Neural-network predictions for known or invented materials (not first-principles results)

Crystal  Space group  Case  Method  Result
ZnAg2SiTe4  I-4  (110) facet  an ML model of the study of adsorption in HSE06+D4 (starting from r²SCAN+rVV10's structures)  O adsorption energy (HSE06+D4) 0.45 eV
LaTa2NbN6  P21/c  -  ML-r²SCAN  r2SCAN high-frequency relative permittivity 11.7